# Neural-network predictions for materials that may not exist (not first-principles results)

Crystal  Symmetry  Case  Theory  Remark  Result
junction between PbSnO3 and Ba0.5Ca0.5HfO3 (substrate: BaSnO3(001))  -  -  an ML model of a dielectric-dependent hybrid with spin–orbit coupling  this method failed a lab check  electron barrier from the first layer into the second 2.21 eV
C49-TiSi2 deposited on AlN (000-1)  -  -  ML-r²SCAN  -  interface energy 2.11 J/m²
interface between Ba (110) and MoO2 (010) (tugarinovite type)  -  -  ML-r2SCAN+rVV10  this method failed a lab check  work of separation 2.08 J/m²
Ga5Sb3Te3  #25  -  ML-r2SCANh  -  electronic permittivity 11.1
tetragonal Mn2Au (001)/hexagonal MoTe2 (0001) interface  -  -  ML-r2SCAN+rVV10 with HSE06 band edges  this method failed a lab check  electron barrier 0.32 eV
(210)-oriented VBaO3F surface  #62  from the bulk band edges  ML-r²SCAN  -  ionization energy 7.04 eV
hexagonal Re (10-11)/monoclinic AlGa3N4 (010) [wurtzite (11-20)] interface  -  -  ML-r2SCAN+rVV10 with HSE06 band edges  this method failed a lab check  electron barrier 1.33 eV
Rb6O2Se  P31m  (0001) surface, from the bulk band edges  ML-HSE  -  ionization energy 2.22 eV
Si3SbIr2  #62  -  ML-r2SCAN+rVV10  -  formation energy -0.45 eV per atom
Ca7Sr3  #12  -  ML-r²SCAN  -  estimated band gap 0.00 eV
NaSr2SnC7  R-3m  (11-20) surface  ML-r²SCAN  -  surface energy 0.63 J/m²
amorphous Al-B-Hf-Y-O (cation ratio Al:B:Hf:Y = 56:27:11:6)  -  -  ML-r2SCAN+rVV10  a learned potential made the glass  density 3.95 g/cm³
La6FeCoSi2Bi3  #160  -  ML-r2SCAN+rVV10  -  estimated band gap 0.00 eV
MoSi2O7  #13  -  ML-r2SCAN+U+rVV10  -  shear modulus 32.8 GPa
amorphous Co64B17Ga19  -  -  ML-r²SCAN  a learned potential made the glass; the modulus is about 15% above a fully relaxed glass's  Young's modulus 151 GPa
amorphous W-Sn-Ga-O (cation ratio W:Sn:Ga = 37:32:31)  -  -  ML-r²SCAN  a learned potential made the glass  static dielectric constant 11.1
CoN2F2  #164  -  ML-r2SCAN+U and HSE06  -  static dielectric constant 4.26
PbGa2S4  Cccm  -  ML-r2SCAN+rVV10  -  formation energy -0.80 eV per atom
body-centered tetragonal indium  -  Y as a dilute alloying solute  ML-r²SCAN  -  heat of solution from its element -1.50 eV
Ba2AgReO6  Fm-3m  (110) surface, from the bulk band edges  ML-HSE  -  ionization energy 5.96 eV
tetragonal Ba4Sb2O (101) with a hexagonal PtSb (10-10) overlayer  -  -  ML-r2SCAN+rVV10  this method failed a lab check  work of separation 1.04 J/m²
V27NbS48  #12  -  ML-optB88-vdW  -  formation energy -1.06 eV per atom
orthorhombic CaZrO3 (001) with a hcp Er (0001) overlayer  -  -  ML-r2SCAN+rVV10  this method failed a lab check  work of separation 2.09 J/m²
Pt (111)/ML GeS  -  -  ML-r2SCAN+rVV10 with HSE06 band edges  this method failed a lab check  electron barrier 1.17 eV